Estimated by a model fitted to DFT

Task: estimate the ML-estimated HSE result for interstitial niobium (Nb_i) diffusion in tetragonal ZrO2 (net charge +4).
Answer: migration barrier 2.53 eV